Estimated by a model fitted to DFT

{"formula": "anatase TiO2", "sg": "I41/amd", "case": "Fe on Ti's site next to Mg on Ti's site", "xc": "ML-HSE06 hybrid DFT", "remark": "shallow levels aren't counted", "transition level above valence band (+2/+1) [eV]": 0.74}
{"formula": "wurtzite GaN", "sg": "P63mc", "case": "interstitial Li next to interstitial Ni", "xc": "estimated HSE06 hybrid DFT", "remark": "shallow levels aren't counted", "transition level above valence band (+2/+1) [eV]": 1.31}